Estimates for ideal, clean interfaces

hexagonal Hf(0001) on top of L12 VRh₃(110)
functional: ML-predicted r2SCAN+rVV10
work of separation per unit area: 5.3 J/m²